Estimates for ideal, clean interfaces

crystal	theory	work of separation [J m-2]
cubic NdSb(100)/cubic ZrIr<sub>3</sub>(100) interface	estimated r2SCAN+rVV10	3.14